Neural-network predictions for real and hypothetical materials (not calculations)

We ran ML-r²SCAN on amorphous (TiO₂)₀.₇₀₁(Ta₂O₅)₀.₁₇₅(La₂O₃)₀.₁₂₃ (remark: a learned potential made the glass) and found that its static dielectric constant is 25.9.